Estimates for ideal, clean interfaces

Calculations on P4/mmm CuAu(101) on Pm-3m Ti3AlC(100) with ML-r²SCAN+rVV10 yield a work of separation of 3.03 J/m².

With ML-r²SCAN+rVV10, we obtain for orthorhombic BaPd(010)/tetragonal GeO₂(100) (remark: this method failed a lab check: work of separation) a work of separation of 1.15 J/m².

With ML-r²SCAN+rVV10, we obtain for hexagonal NbAu₂(112̄0)/monoclinic Bi₂Se₃O₁₀(110) (remark: this method failed a lab check: work of separation) a work of separation of 2.55 J/m².

With ML-r²SCAN+rVV10, we obtain for orthorhombic CrB(010)/cubic BeS(110) (remark: this method failed a lab check: work of separation) a work of separation of 1.8 J/m².

With ML-r²SCAN+rVV10, we obtain for trigonal PtSe₂(0001)/trigonal CaIr₂P₂(0001) (remark: this method failed a lab check: work of separation) a work of separation of 1.11 J/m².

Calculations on I-4 Ti3Ge(110) on Pnma InSbS3(001) with ML-r²SCAN+rVV10 (remark: this method failed a lab check: work of separation) yield a work of separation of 2.62 J/m².

With ML-r²SCAN+rVV10, we obtain for Pm-3m TaIr3(100) on Fm-3m MgS(100) (remark: this method failed a lab check: work of separation) a work of separation of 1.73 J/m².

Calculations on WC-type ZrTe(101̄0)/tetragonal NbAs(001) with ML-r²SCAN+rVV10 yield a work of separation of 2.23 J/m².

Calculations on W5Si3-type V₅Si₃(100)/orthorhombic CaTi₂O₄(001) with ML-r²SCAN+rVV10 yield a work of separation of 2.45 J/m².

With ML-r²SCAN+rVV10, we obtain for the Ni(111)–Ti-terminated Ti₃SiC₂(0001) (312 MAX structure) interface (remark: this method has passed no lab check, and failed one on pairs that react) a work of separation of 5.35 J/m².

With ML-r²SCAN+rVV10, we obtain for P-3m1 CaMg2Bi2(0001) on Pnma BaCu2S2(001) a work of separation of 1.29 J/m².

With ML-r²SCAN+rVV10, we obtain for P63/mmc Zr(10-11) on C2/m Pt3Si(10-1) a work of separation of 4.66 J/m².

Calculations on monoclinic BaBiO₃(111)/cubic ZrO₂(110) with ML-r²SCAN+rVV10 yield a work of separation of 1.95 J/m².

With ML-r²SCAN+rVV10, we obtain for cubic Ar(111)/cubic MgSe₂(110) a work of separation of 0.14 J/m².

Calculations on Al(001) on In2O3(01−12) (corundum structure) with ML-r²SCAN+rVV10 (remark: this method failed a lab check: a work of adhesion's change between two substrates) yield a work of separation of 2.3 J/m².

Calculations on hexagonal Tc(0001)/CaCu5-type YCo₅(0001) with ML-r²SCAN+rVV10 yield a work of separation of 4.51 J/m².

Calculations on cubic LuMg(100)/PuBr3-type DyCl₃(001) with ML-r²SCAN+rVV10 (remark: this method failed a lab check: work of separation) yield a work of separation of 1.48 J/m².

Calculations on orthorhombic HfSi(110)/hexagonal MoTe₂(0001) with ML-r²SCAN+rVV10 (remark: this method failed a lab check: work of separation) yield a work of separation of 0.64 J/m².

Calculations on hexagonal YCu₅(0001)/trigonal PtSe₂(0001) with ML-r²SCAN+rVV10 yield a work of separation of 1.56 J/m².

Calculations on Fm-3m ScS(100) on P63/mmc PtSn(10-10) with ML-r²SCAN+rVV10 yield a work of separation of 1.11 J/m².

Calculations on hexagonal Mg(0001)/orthorhombic Na₂PtO₂(011) with ML-r²SCAN+rVV10 (remark: this method failed a lab check: work of separation) yield a work of separation of 0.85 J/m².

With ML-r²SCAN+rVV10, we obtain for orthorhombic CaAg(111)/hexagonal Zn(0001) a work of separation of 1.5 J/m².

Calculations on Pm-3m AuZn(110) on I4/mmm MoSi2(001) with ML-r²SCAN+rVV10 yield a work of separation of 2.19 J/m².

Calculations on cubic Ir(110)/hexagonal Zr₅Ge₃(101̄0) with ML-r²SCAN+rVV10 yield a work of separation of 5.47 J/m².